Learned estimates of DFT results for materials that may not exist:

Calculations on YORe in Cmce, #64 with ML-DFT (r2SCAN) yield an elastic shear modulus of 72 GPa.
Calculations on Pd$_{5}$Pt$_{4}$In$_{4}$ in I4/m, #87 with ML-DFT (r2SCAN) yield an elastic shear modulus of 40.4 GPa.
With ML-r2SCAN+rVV10, we obtain for WMoTeLa$_{3}$ in P$\bar{6}$m2, #187 an elastic shear modulus of 29.0 GPa.
With ML-DFT (r2SCAN), we obtain for Cu$_{6}$HgPbAu$_{21}$ in Immm, #71 an elastic shear modulus of 20.8 GPa.
With ML-DFT (r2SCAN), we obtain for Er$_{5}$In$_{2}$Bi$_{2}$Sb$_{4}$ in P$\bar{6}$m2, #187 an elastic shear modulus of 31.7 GPa.
Calculations on Pd$_{4}$InBa in Pmc2$_{1}$, #26 with ML-r2SCAN+rVV10 yield an elastic shear modulus of 31.4 GPa.
Calculations on V3PdC2 in P2/m with ML-DFT (r2SCAN) yield an elastic shear modulus of 106 GPa.
Calculations on GeO(SeO3) in P212121 with ML-r2SCAN+D4 yield an elastic shear modulus of 29.7 GPa.